Formula, Functional, Remark, Valence band offset Ev(first layer) − Ev(second layer) [eV]
KTa0.75Sb0.25O3/K0.5Ag0.5Nb0.75Sb0.25O3 on BaTiO3(001), an ML model of a dielectric-dependent hybrid + SOC, this method failed a lab check, -0.5
"interface of YScO3 with CaHfO3, coherently strained to (001)-oriented LaLuO3", an ML model of a dielectric-dependent hybrid + SOC, this method failed a lab check, 0.6
"interface of Ag0.5K0.5SbO3 with KTaO3, coherently strained to (001)-oriented NaNbO3", an ML model of a dielectric-dependent hybrid + SOC, this method failed a lab check, 0.8
Sr0.5Pb0.5Hf0.25Ti0.75O3/BiScO3 on BaSnO3(001), an ML model of a dielectric-dependent hybrid + SOC, this method failed a lab check, 0.1
"interface of β-AlGa0.5In0.5O3 with β-Ga1.25Al0.75O3, coherently strained to (−201)-oriented β-Ga2O3", an ML model of a dielectric-dependent hybrid + SOC, this method failed a lab check, 0.3
KTaO3/PbSn0.5Ti0.5O3 on La0.5Y0.5ScO3(001), an ML model of a dielectric-dependent hybrid + SOC, this method failed a lab check, -0.9
"interface of β-YGaO3 with β-Al0.25In0.25Ga1.5O3, coherently strained to (−201)-oriented β-Al1.25Ga0.75O3", an ML model of a dielectric-dependent hybrid + SOC, this method failed a lab check, -0.1
"interface of NaSbO3 with Ca0.5Pb0.5Sn0.5Ti0.5O3, coherently strained to (001)-oriented LaGaO3", an ML model of a dielectric-dependent hybrid + SOC, this method failed a lab check, -2.0
"interface of β-Al0.5In0.25Ga1.25O3 with β-Ga1.5In0.5O3, coherently strained to (010)-oriented β-In2O3", an ML model of a dielectric-dependent hybrid + SOC, this method failed a lab check, 0.1
K0.5Na0.5NbO3/KTa0.75Nb0.25O3 on SrTiO3(001), an ML model of a dielectric-dependent hybrid + SOC, this method failed a lab check, 0.2
"interface of PbHfO3 with SrHfO3, coherently strained to (001)-oriented LaInO3", an ML model of a dielectric-dependent hybrid + SOC, this method failed a lab check, 1.2
KTaO3/LaGa0.5Sc0.5O3 on SrTiO3(001), an ML model of a dielectric-dependent hybrid + SOC, this method failed a lab check, -0.2